Machine-learning estimates, not calculations

surrogate r²SCAN+rVV10 run on SnS₂ (0001)/Si (111) junction finished: work of separation = 1.7 J/m²
surrogate r²SCAN+rVV10 run on Sr₂SnS₄ (010)/Cu₃TaTe₄ (110) junction finished: work of separation = 0.63 J/m²
surrogate r²SCAN+rVV10 run on P63/mmc Cd(0001) on Pnma MoO3(100) (remark: this method failed a lab check: work of separation) finished: work of separation = 0.54 J/m²
surrogate r²SCAN+rVV10 run on Co₂Si (001)/YGe (001) junction finished: work of separation = 2.6 J/m²
surrogate r²SCAN+rVV10 run on Pd₂Si (112̄1)/CrB₄ (001) junction finished: work of separation = 3.23 J/m²
surrogate r²SCAN+rVV10 run on HoHg (100)/Tm (101̄1) junction finished: work of separation = 2.58 J/m²
surrogate r²SCAN+rVV10 run on Ru₄Si₃ (001)/BiI₃ (011̄2) junction (remark: this method failed a lab check: work of separation) finished: work of separation = 1.19 J/m²
surrogate r²SCAN+rVV10 run on Au (001)/rutile-type ZnF₂ (100) interface (remark: this method has passed no lab check, and failed one on pairs that react) finished: work of separation = 0.42 J/m²
surrogate r²SCAN+rVV10 run on CaAg (001)/Pd₃Sn (110) junction finished: work of separation = 2.85 J/m²
surrogate r²SCAN+rVV10 run on CuAu (110)/CrB (010) junction finished: work of separation = 3.2 J/m²
surrogate r²SCAN+rVV10 run on Fm-3m Pt(100) on P-4m2 InGaAs2(001) [zincblende (100)] (remark: this method failed a lab check: work of separation) finished: work of separation = 2.92 J/m²
surrogate r²SCAN+rVV10 run on Fd-3m YRh2(111) on R-3m PtTe(0001) finished: work of separation = 2.05 J/m²
surrogate r²SCAN+rVV10 run on P-62m TaN(10-11) on R-3 ZnSnF6(01-12) (remark: this method failed a lab check: work of separation) finished: work of separation = 1.45 J/m²
surrogate r²SCAN+rVV10 run on Ga (100)/Sr₂ZnN₂ (001) junction (remark: this method failed a lab check: work of separation) finished: work of separation = 1.12 J/m²
surrogate r²SCAN+rVV10 run on RuAl (110)/Zr-terminated orthorhombic perovskite-type SrZrO₃ (010) interface (remark: this method failed a lab check: a work of adhesion's change between two substrates) finished: work of separation = 1.56 J/m²
surrogate r²SCAN+rVV10 run on ScB₂ (101̄1)/NbRu (101) junction finished: work of separation = 4.82 J/m²
surrogate r²SCAN+rVV10 run on P63/mmc NiSb(10-10) on P4/nmm NdOBr(001) (remark: this method failed a lab check: work of separation) finished: work of separation = 0.23 J/m²
surrogate r²SCAN+rVV10 run on CoSn₂ (101)/RbTmO₂ (101̄4) junction (remark: this method failed a lab check: work of separation) finished: work of separation = 0.57 J/m²
surrogate r²SCAN+rVV10 run on P63mc InN(11-20) on P-4m2 AlGaAs2(100) [zincblende (110)] finished: work of separation = 1.6 J/m²
surrogate r²SCAN+rVV10 run on RbTmS₂ (101̄1)/CoF₂ (100) junction finished: work of separation = 0.67 J/m²
surrogate r²SCAN+rVV10 run on ScAl₃ (110)/Ti₈Se₃ (201̄) junction finished: work of separation = 3.29 J/m²
surrogate r²SCAN+rVV10 run on TiAl₃ (001)/CaGeN₂ (001) junction (remark: this method failed a lab check: work of separation) finished: work of separation = 2.7 J/m²
surrogate r²SCAN+rVV10 run on Pm-3n W(110) on Pnma Co2Si(001) finished: work of separation = 5.2 J/m²
surrogate r²SCAN+rVV10 run on Ir (100)/Ru₂Si (100) junction finished: work of separation = 5.71 J/m²